Values estimated by a neural network

formula  symmetry  method  shear modulus [GPa]
Ge1 La1 Pd2 Sb1  No. 129  ML-r2SCAN  35.2
Ba2LaTi3O9  Cmmm  ML-r²SCAN+U  104
La4SiSb2  I-42d  ML-r²SCAN+rVV10  29.1
Au1 Hf6 Se2  No. 189  ML-r2SCAN  66
BiPtF7  P21/c  ML-r2SCAN  22.9
Bi1 Ho2 In1 S6  No. 73  ML-r2SCAN  28.0
Bi1 Gd7 Nb8 O32  No. 5  ML-r2SCAN  58
Y2Ti2Al  Immm  ML-r2SCAN  37.9
Ca5 In6 La1  No. 71  ML-r2SCAN  21.7
Ge9 Ni2 Si1  No. 165  ML-r2SCAN  48.5
Cu2 Sc3 Zn4  No. 12  ML-r2SCAN  46.1
Ca7 Mo8 O32 Pb1  No. 82  ML-r2SCAN  37.5